Estimates, from a fitted model

Each compound, then its ML-estimated elastic constant C44 [GPa]
MnH4 32.1
LiV2 36.1
Ir0.34O2Sn0.66 92
FePSe4 (I41/amd, tetragonal) 12.4
NaPt4 66
PrMn2 27.2
Ca0.111Zn0.629Ba0.18Mg0.08Ga1.99O4 49.4
F2 1.66
Mo3Sb5.89Te1.11 72
Al0.75Pd0.25 54
CaPt3O4 59
CoTe 44.4
LiO3Cl 13.4
HfZn3W2O11 57
Mo3Sb4.53Te2.47 72
Re2BaO8 12.6
Ca2Nd3Ag2As5 37.8
B0.8Ga0.2 94
Au0.94Pt0.06 38.5
Nb3.4Ge0.6 (Pm-3n, cubic) 73
Fe0.2Mn0.8 123
CrPtS4 38.6
TiCl 28.0
Cu0.9Ge0.1Pd 76
LaCu0.06Ni0.94AsO 42.7
Ir0.9Ce0.1O2 88
Ag0.97Au0.03 46.2
DyMn4Cr2Ga6 (P6/mmm, hexagonal) 64
TmBr3 6.6
ZnCS3 11.2
Nb3.69Ge0.31 49.5
Sm3Ta7K8O26 46.5